ML-r2SCAN+rVV10 with HSE06 band edges gives Al on Ge's site in AlGe2Sb in I-42d (remark: further charges may be stable) a (0/+1) CTL above the VBM of 0.0 eV.
ML-r2SCAN+rVV10 predicts that amorphous Al59Zn30Pb11 oxide (remark: a learned potential made the glass) has a ΔE_form of -2.6 eV/atom.
ML-r2SCAN+rVV10 gives monolayer antimonene on Mo(111) a work per unit area to rigidly separate the interface of 4.1 J/m^2.
ML-r²SCAN predicts that amorphous Ge31Sr15Te54 (remark: a learned potential made the glass) has a static k value of 24.